Estimates, from a fitted model

For each compound: ML-estimated bulk modulus B [GPa]; ML-estimated ΔH_f [eV/atom]; ML-estimated coefficient of linear thermal expansion [10⁻⁶/K]
intermetallic Fe₀.₆₈Mn₀.₃₂ is 140, -0.02, 12.0
AlTa₄S₈ (aluminum tantalum sulfide) is 110, -1.2, 9.3
SN2 (Aea2) is 8.0, 0.65, 37.0
GaRhN (P63/mmc) is 200, -0.41, 8.8
Ba6O5 is 55, -2.6, 18.5
Ca₂NI is 58, -1.4, 17.0
GeO (germanium monoxide) is 40, -1.4, 15.5
NH₄V₄O₆Br is 78, -1.8, 13.1
CsAsH₃O₃F is 17, -1.5, 30.4
TbGaB (terbium gallium boride) is 110, -0.67, 10.6
SrZnSi (strontium zinc silicide) is 54, -0.45, 14.6
ScHg₅O₆ (scandium mercury oxide) is 72, -1.2, 12.1
SrSc2O4 is 150, -3.7, 10.4
LaTa2ZnBrO7 is 90, -2.9, 9.5
NbW₂C (niobium tungsten carbide) (P6₃/mmc, #194) is 300, -0.29, 5.8
LaIr₄P₁₂ (lanthanum iridium phosphide) is 180, -0.78, 6.8
Ni54P23Al23 is 170, -0.70, 12.6
Cs₀.₀₃Rb₀.₉₇F (cesium rubidium fluoride) is 28, -2.9, 30.6
Ti₂AlC₀.₅O₀.₅ is 160, -1.2, 8.9
K(RhSb₃)₄ is 90, -0.35, 11.5
CoIn₂O₄ (cobalt indate) is 180, -1.7, 8.5
intermetallic RuPt₄ is 270, 0.05, 8.5
Be₆Rh₂S₁₀ (beryllium rhodium sulfide) (P6̄2c, #190) is 90, -0.9, 10.4
V₂N (divanadium nitride) is 260, -1.0, 7.7